Properties predicted by machine learning for known or invented materials:

Re(0001) on Mg-ended KMgF3(001) (cubic perovskite structure) by ML-r²SCAN+rVV10 with HSE06 band edges → n-SBH 4.68 eV
Hf–Zr–Pt amorphous alloy (47 at.% Hf, 35 at.% Zr and 18 at.% Pt) by ML-r2SCAN (remark: a learned potential made the glass) → ΔE$_{form}$ -0.35 eV/atom
monoclinic HfSe$_3$(10-1) with a hexagonal Be(0001) overlayer by ML-r²SCAN+rVV10 (remark: this method failed a lab check) → work of separation W$_{sep}$ 0.80 J/m2
Na2Pu2O7 (space group C2/m) by ML-r²SCAN+U → hole effective mass 3.7 m₀